Estimates for ideal, clean interfaces

surrogate r2SCAN+rVV10 run on Ti2N(101) with a Zn(0001) overlayer (remark: this method has passed no lab check, and failed one on pairs that react) finished: reversible work per unit area to separate the interface into two free surfaces = 2.53 J m⁻²